Estimates for ideal, clean interfaces

Within estimated r2SCAN+rVV10, rhombohedral indium monoselenide (0001) on an α-BaCu₂S₂ (101) substrate is found to have a work of separation of 0.27 J/m².
Within estimated r2SCAN+rVV10, lanthanum (001)/scheelite-structured hafnium germanate (001) (remark: this method failed a lab check: a work of adhesion's change between two substrates) is found to have a work of separation of 2.9 J/m².
Im-3m Na(110) on I-42d CuAlTe2(110) was studied in estimated r2SCAN+rVV10 (remark: this method failed a lab check: work of separation), where its work of separation equals 0.89 J/m².
Within estimated r2SCAN+rVV10, orthorhombic tin sesquisulfide (001) on a chalcopyrite-type CuPN₂ (100) substrate is found to have a work of separation of 1.03 J/m².
Within estimated r2SCAN+rVV10, I4/mcm Mo5Si3(100) on P63/mmc Pr(0001) is found to have a work of separation of 3.1 J/m².
B₂₇-TiB (101) on a C15 LuIr₂ (111) substrate was studied in estimated r2SCAN+rVV10, where its work of separation equals 4.85 J/m².
Within estimated r2SCAN+rVV10, hexagonal titanium diboride (101̄2) on a cubic lead sulfide (111) substrate (remark: this method failed a lab check: work of separation) is found to have a work of separation of 2.23 J/m².
Pm-3n V3Ge(100) on I41/amd MoB(001) was studied in estimated r2SCAN+rVV10, where its work of separation equals 3.96 J/m².
C2/m Y2Si2O7(110) on R-3m MgAl2Se4(0001) was studied in estimated r2SCAN+rVV10, where its work of separation equals 0.35 J/m².
Within estimated r2SCAN+rVV10, tetragonal Pt₃Ge (101) on a hexagonal rhenium (0001) substrate is found to have a work of separation of 4.53 J/m².
Within estimated r2SCAN+rVV10, trigonal CaMg₂Bi₂ (101̄1) on a rock-salt lithium fluoride (100) substrate is found to have a work of separation of 0.43 J/m².
hexagonal pentatitanium trisilicide (101̄0) on a zinc-blende aluminum antimonide (110) substrate was studied in estimated r2SCAN+rVV10 (remark: this method failed a lab check: work of separation), where its work of separation equals 2.23 J/m².